Estimates, from a fitted model

Columns: ML-estimated volume per atom [Å³]; ML-estimated enthalpy of formation [eV atom⁻¹]; ML-estimated bulk modulus B [GPa]
Cs3InS3: 36 -1.3 18
BBiS2Br2: 25 -0.53 20
CdH3C2SeN3Cl2 (#14): 15.5 -0.25 14
AlIn4S8: 23 -0.9 54
Mn2CuC10O10: 14.9 -0.8 33
PrMgPO: 18.6 -2.3 90
SrPH8C6BrO3: 12.1 -0.64 16
Ba0.34V0.66NiGe: 16.6 -0.44 100
SbPbBr0.6Cl0.4O2 (#63): 19.7 -1.3 47
La2.84Ca0.16OsO7: 14.4 -3.0 130
GeFe3Pt3: 14.1 -0.27 190
Na5V3Cr2Mo3S19: 21 -1.0 31
Tb3Al0.9Tm0.1N0.94O0.055: 22 -1.0 90
Lu2Pd2Al: 19.7 -0.9 100
Ba7Sc4PHO16: 15.7 -3.3 100
NaErAsO4F: 12.8 -2.8 90
Ni6SbSe6: 16.7 -0.38 90
TbCrF (#129): 16.8 -1.8 80
HoCoTe2ClO6: 16.1 -1.8 51
BaSbSe3: 30 -1.1 28
CuW0.7Mo0.3O4: 11.4 -1.7 120
H10C4SeCl4O2: 12.8 -0.40 10
Ca2AlCS3F5: 17.5 -2.6 40
Ta0.66W0.34C (#225): 10.7 -0.51 360
KVZnP2HO9: 12.2 -2.3 52
phosphorus(V) chloride (PCl5): 28 -0.75 7.5
NH4CoBr3: 16.0 -0.59 16
PdLi5Ta6S (#86): 16.1 -0.27 120
NaFeH4SO6F: 10.0 -1.5 44
LiCaVO4: 12.8 -2.8 71
Cl2O3: 17.4 0.01 12
NaCa9CoNb7O28: 12.4 -3.1 140